Task: estimate the ML-r2SCAN result for Si₃Ni₄Pd₂ [No. 225].
Answer: direction-averaged coefficient of linear thermal expansion (CLTE) at room temperature 13 ×10⁻⁶ K⁻¹

Q: What does ML-r2SCAN give for PrTaS₄ [No. 164]?
A: The high-frequency relative permittivity is 6.9.

Task: estimate the ML-r²SCAN with HSE06 band edges result for a Hᵢ center in RuGe [No. 198] (in the growth that favours it most) (remark: further charges may be stable).
Answer: defect formation energy E^f for a mid-gap Fermi level 1.4 eV

Task: estimate the ML-r2SCAN result for AlGa₃Ag₄O₈ [No. 66].
Answer: direction-averaged phonon thermal conductivity of the isotopically pure crystal at room temperature from the Boltzmann transport equation with r2SCAN 12 W/m·K

Q: What does ML-r²SCAN+rVV10 with HSE06 band edges give for AuZn (100) [Pm3̄m] on a WSe₂ (0001) [P6₃/mmc] substrate (remark: this method failed a lab check)?
A: The electron barrier height is 0.5 eV.

Task: estimate the ML-r2SCAN result for the Sr₂BN₂I (101̄) surface [No. 11].
Answer: surface energy γ 0.4 J/m²

Q: What does ML-r²SCAN+rVV10 give for the NaLi₂PSe₂S₂ (401̄) surface [No. 12]?
A: The surface energy γ is 0.3 J/m².

Task: estimate the ML-r²SCAN+rVV10 result for Ti₃B₂ [No. 127].
Answer: formation energy per atom -0.7 eV atom⁻¹

Task: estimate the ML-r2SCAN result for a PdSn/AlGaN₂ (0001̄) Schottky contact.
Answer: specific interfacial energy 2.2 J/m²

Task: estimate the ML-r²SCAN with HSE06 band edges result for a K_Ba center in BaAl₂O(BO₃)₂ [No. 155] (in the growth that favours it most) (remark: further charges may be stable).
Answer: defect formation energy E^f for a mid-gap Fermi level 0.1 eV

Task: estimate the ML-r²SCAN+rVV10 result for the Hf₂Si (101) [I4/mcm]/GaAs (110) [F4̄3m] interface (remark: this method failed a lab check).
Answer: W_sep 2.1 J/m²

Task: estimate the ML-r2SCAN result for the W₄Nb (110) surface [No. 87].
Answer: work function φ 4.0 eV

Task: estimate the ML-r2SCAN result for Sr₂Li₂P₄W₂O₁₉ [No. 166] (remark: without LO-TO splitting).
Answer: highest phonon wavenumber at q = 0 (without LO–TO splitting) 1185 cm-1

Q: What does ML-r2SCAN give for the BaSb₂Cd₂ (101) surface [No. 123]?
A: The work function φ is 3.7 eV.

Task: estimate the ML-RPBE result for the HfAgZn (201) surface [No. 129].
Answer: DFT-RPBE adsorption energy E_ads of O -2.2 eV

Task: estimate the ML-r²SCAN+U result for Ti₆As₃N₃O₂ [No. 36] (remark: without LO-TO splitting).
Answer: highest phonon wavenumber at q = 0 (without LO–TO splitting) 699 cm-1

Task: estimate the ML-r²SCAN and r²SCAN+rVV10 result for CaGd₂Te₄ [No. 12].
Answer: static dielectric constant 15

Task: estimate the ML-r²SCAN+U result for the (100) surface of Mo2NiSO6 [C2/c].
Answer: IP 6.8 eV

Q: What does ML-r2SCAN give for CaRh₂As₂ [No. 129]?
A: The plasma frequency is 3.8 eV.

Q: What does ML-r2SCAN give for Ba₂CeAl₃Te₄O₄ [No. 61]?
A: The effective mass (holes) is 41 m_0.

Q: What does ML-HSE06 give for a Nb_Hf center in hafnon (hafnium silicate) (remark: further charges may be stable)?
A: The ε(0/+) − Ev is 3.6 eV.

Q: What does ML-r2SCAN give for Tm₃Os [No. 62]?
A: The electrical resistivity at 300 K is 108 uOhm cm.

Task: estimate the ML-r2SCAN result for Cu2MgSe2 [R-3m].
Answer: CBM effective mass 0.13 m_0

Q: What does ML-r²SCAN+U give for Ba₃Mn₅SnPbO₁₄ [No. 15]?
A: The CBM effective mass is 3 m_0.